a-S₃₀Ge₂₆Si₂₂Te₁₇Sb₅ / ML-r²SCAN+D3 (remark: a learned potential made the glass) / estimated Eg excluding tail states 1.4 eV
BaYON [Pca2₁] / ML-r2SCAN / shear modulus 19 GPa
NaC₄ [C2/m] / ML-r²SCAN+rVV10 / estimated E_gap 0.0 eV
amorphous Ni43Hf36Al21 oxide / ML-r²SCAN with HSE06's shift (remark: a learned potential made the glass; this method failed a lab check) / estimated Tauc gap 4.7 eV
Sr2Pt(OH)8 [P21/c] / ML-r2SCAN / estimated E_gap 3.1 eV
SrCaPdAg [F-43m] / ML-r2SCAN / ωp 5.2 eV
Fm-3m Rh(111) on Pm-3m RbAu(110) / ML-r²SCAN+rVV10 (remark: this method failed a lab check) / ideal work of separation 1.7 J/m²
amorphous Y0.6Ca0.4O0.79N0.34 on GaN / ML-r²SCAN with hybrid band edges (remark: a learned potential made the glass; this method failed a lab check) / conduction band step from GaN to Y₀.₆Ca₀.₄O₀.₇₉N₀.₃₄ 0.6 eV
La₈IrAs₃Se₄ [R-3m] / ML-r²SCAN+rVV10 / estimated E_gap 0.0 eV
In₀.₁₂₅Al₀.₈₇₅As₀.₃₁₂₅P₀.₆₈₇₅/InGaAs (In fraction 0.125), pseudomorphic on GaAs(001) / ML-HSE06+SOC (remark: this method failed a lab check) / valence band step from In₀.₁₂₅Ga₀.₈₇₅As to In₀.₁₂₅Al₀.₈₇₅As₀.₃₁₂₅P₀.₆₈₇₅ -0.8 eV
Ca₀.₅Pb₀.₅HfO₃/PbSnO₃, pseudomorphic on AgNbO₃(001) / an ML model of a dielectric-dependent hybrid+SOC (remark: this method failed a lab check) / valence band step from PbSnO₃ to Ca₀.₅Pb₀.₅HfO₃ 0.6 eV
Cd₂ZnI₆ [Cm] / ML-r²SCAN+rVV10 / shear modulus 6 GPa
SrV₂O(PO₄)₂ [Pnma] / ML-r2SCAN (remark: without LO-TO splitting) / highest Γ-point phonon frequency 1183 cm⁻¹
NbRu in contact with a-HfSiO₄ / ML-r2SCAN (remark: a learned potential made the glass; this method failed a lab check) / effective metal work function 4.3 eV
largely disordered Ca₃Sc in contact with a-HfO₂ / ML-r2SCAN (remark: a learned potential made the glass; this method failed a lab check) / effective metal work function 3.3 eV
Y₂Hf(101) surface [Imm2] / ML-PBEsol / surface energy γ 1.3 J/m²
Cu(111) coating on Ca-terminated CaSnO₃(010) / ML-r²SCAN+rVV10 with HSE06 band edges / n-type Schottky barrier height 0.8 eV
Nd₅Ge₂O₁₂ [C2/m] / ML-r2SCAN / bulk elastic modulus 150 GPa
Ba₂AlFeSi₆ [Cmc2₁] / ML-r²SCAN, quasi-harmonic to first order / mean linear thermal expansion coefficient at room temperature from r2SCAN 13 10⁻⁶/K
CsTb₂CuMoSe₅S [P2₁/c] / ML-r2SCAN / effective mass of electrons 1.7 m0
Ba₃Sn₄As₄(121) surface [Immm] / ML-r2SCAN / WF 3.4 eV
RbNbSbAsO₈ [P-1] / ML-r2SCAN / effective mass of electrons 1.3 m0
platinum monogermanide [Pnma], one germanium and one platinum atom with their lattice sites swapped, charge: 0 / ML-r2SCAN / defect formation energy E_form of a closely spaced antisite pair 2.4 eV
Al₆OsSi(201) surface [Pm-3] / ML-r2SCAN / WF 4.3 eV